Surrogate-model predictions

surrogate r2SCAN+rVV10 run on cubic BaSnO₃ (100)/trigonal SrZn₂P₂ (101̄1) stack finished: work of separation = 1.43 J/m²
surrogate r2SCAN+rVV10 run on hexagonal ScB₂ (112̄0)/cubic YN (100) stack (remark: this method failed a lab check: work of separation) finished: work of separation = 1.95 J/m²
surrogate r2SCAN+rVV10 run on I4/mmm Mn2Au(110) on Pnma PbBr2(001) (remark: this method failed a lab check: work of separation) finished: work of separation = 0.72 J/m²
surrogate r2SCAN+rVV10 run on monoclinic Co₂Al₉ (101)/hexagonal CrSb (0001) stack finished: work of separation = 2.19 J/m²
surrogate r2SCAN+rVV10 run on P6/mmm ScB2(0001) on Fm-3m HfN(100) finished: work of separation = 4.1 J/m²
surrogate r2SCAN+rVV10 run on rhombohedral NiS (101̄1)/tetragonal Nb₅Si₃ (101) stack finished: work of separation = 3.19 J/m²
surrogate r2SCAN+rVV10 run on spinel Mg₂GeO₄ (111)/rhombohedral Al₄C₃ (0001) stack finished: work of separation = 1.75 J/m²
surrogate r2SCAN+rVV10 run on P63/mmc NiAs(10-10) on Pnma Cr3C2(001) finished: work of separation = 2.88 J/m²
surrogate r2SCAN+rVV10 run on orthorhombic ZrPtGe (100)/orthorhombic Ir₃Si₄ (100) stack finished: work of separation = 4.25 J/m²
surrogate r2SCAN+rVV10 run on Fm-3m ZrN(100) on Pnma PdGe(101) finished: work of separation = 1.99 J/m²
surrogate r2SCAN+rVV10 run on antiperovskite Ti₃InN (111)/cubic Ge (111) stack (remark: this method failed a lab check: work of separation) finished: work of separation = 2.64 J/m²
surrogate r2SCAN+rVV10 run on Pm-3m Ti3AlC(100) on R-3m KHoS2(10-14) (remark: this method failed a lab check: work of separation) finished: work of separation = 1.73 J/m²